Estimates, from a fitted model

Columns: ML-estimated band-gap energy [eV]; ML-estimated formation energy [eV/atom]
Li1.97Na0.03CO3 | 7.27 -2.10
Na2GeS2.7Se0.3 (Cc) | 2.94 -1.01
BiSe0.85S0.15I | 1.31 -0.36
Sr3Ga2.4Sb1.6Se9 | 1.91 -1.21
Y(ClO3)3 | 7.07 -0.73
Li3AlSb2 | 1.28 -0.56
Mg2AlAgO4 | 3.56 -2.63
Pt0.1Pb0.9Se | 0.34 -0.47
Na0.1K0.9LiSO4 | 7.76 -2.14
Ho0.02Ce0.98H0.0042S2 | 1.79 -2.11
Tl4Sn0.1Pb0.9I6 | 2.32 -0.64
Pd4As2Br3 | 1.55 -0.48
Ba0.7Sr0.3Ca2Si3O9 | 6.87 -3.39
OB3 | 3.00 -0.99
Cr0.99Bi0.01O3 | 1.26 -1.52
Rb4(ZrSe5)3 | 1.82 -1.13